Machine-learned estimates follow: all values approximate what the named method would give, and none is a calculation or measurement. Some random noise has been added.

For the W interstitial next to the Sc interstitial in Si, the E_b (positive if bound) for neutral pair from neutral constituents at the estimated hybrid DFT (HSE06) level of theory is 1.47 eV.
With the estimated DFT (r2SCAN) functional, the segregation energy (minimum dopant energy over interface sites minus its energy within the semiconductor) for one sulfur atom in an interstitial position at the interface of Sn (white tin) on Si(110) (remark: an idealized interface) works out to about -2.11 eV.
The estimated hybrid DFT (HSE06) prediction for the pairing energy for neutral defects (energy cost of separating the pair) of As on O's site next to interstitial Fe in HfZrO4 (Pc, an ordered alloy) is 3.1 eV.
The binding energy Eb (energy released on pairing) for neutral defects that estimated hybrid DFT (HSE06) assigns to hafnium on a lattice site paired with oxygen on a lattice site in Ge (germanium) is about 3.2 eV.
For the E_bind (neutral defects, positive = bound) for the Ag–N complex (Ag_{i}–N_{C}) in zinc-blende silicon carbide, the estimated hybrid DFT (HSE06) value is 1.6 eV.
The estimated DFT (r2SCAN) functional places the best-site segregation energy (interface minus semiconductor interior) for palladium at an interstitial site at the buried interface of Al-covered SiGe(110) (remark: an idealized interface) at -1.9 eV.
Q: What is the estimated r2SCAN+rVV10 relaxed separation energy per unit area for CrB-structured NbB(111) coated with Mo(110), with silicon at 10.7 atoms per nm² at the boundary (remark: this method has passed no lab check, and failed one on pairs that react)? A: about 3.9 J/m2.
Here the pairing energy (neutral pair from neutral constituents, > 0 is attractive) for a cobalt–indium defect pair (CoSi–InGe) in zinc-blende Si0.5Ge0.5 (F-43m, an ordered alloy) is given by estimated hybrid DFT (HSE06) as 0.26 eV.
Entry for a nearest-neighbor Auᵢ–Si_As pair in CuAu-I ordered InGaAs₂ (compositionally ordered alloy): estimated hybrid DFT (HSE06) pairing energy for neutral defects (positive means attraction) = 0.7 eV.
In estimated r2SCAN+rVV10, the relaxed work of separation (impurity left on the energetically preferred surface) associated with the TiN(001)/TaN-terminated ε-Fe2N-structured Ta2N(-12-11) interface with boron at an areal density of 2.0 nm^-2 (remark: this method has passed no lab check, and failed one on pairs that react) is 3.23 J/m2.
With the estimated hybrid DFT (HSE06) functional, the binding energy (positive if they attract) (between neutral defects) for H in an interstitial position complexed with Zn in an interstitial position in cubic CdTe works out to about 2.0 eV.
Based on estimated r2SCAN+rVV10, the work of separation (relaxed separated slabs minus the joined interface, per unit area, with the impurity on its preferred side) for HfO2(111) (baddeleyite type) covered first with 9.6 atoms/nm² of sulfur and then with NiAl(110) (remark: this method failed a lab check: a work of adhesion's change between two substrates) is estimated at about 0.50 J/m2.
If estimated DFT (r2SCAN) is used for vanadium at an interstitial site at the interface that Si(111) forms with ScNiSi (remark: an idealized interface), the resulting segregation energy (minimum dopant energy over interface sites minus its energy within the semiconductor) is -1.0 eV.
For a layer of Fe(110) on a substrate of Al-terminated γ-LiAlO2-structured LiAlO2(101) with 3.6e14 atoms/cm² of nitrogen sandwiched between them (remark: this method failed a lab check: a work of adhesion's change between two substrates), we find the estimated r2SCAN+rVV10 work of separation (relaxed separated slabs minus the joined interface, per unit area, with the impurity on its preferred side) to be about 1.71 J/m2.
Going by estimated r2SCAN+rVV10, the impurity-modified work of separation for Cu(001) in contact with rock salt-structured VN(110) across an interface containing an amount of carbon equivalent to 0.32 ML (remark: this method has passed no lab check, and failed one on pairs that react) should be 2.68 J/m2.
We report the estimated r2SCAN+rVV10 relaxed separation energy per unit area for a layer of Sb(0001) on a substrate of ζ-Fe2N-structured W2C(111) with boron at 2.0 atoms per nm² sandwiched between them (remark: this method has passed no lab check, and failed one on pairs that react) as 1.6 J/m2.
The complex binding energy (neutral defects, positive if bound) for the Mo_i–Se_O center in rutile SnO2, according to estimated hybrid DFT (HSE06), is 0.4 eV.
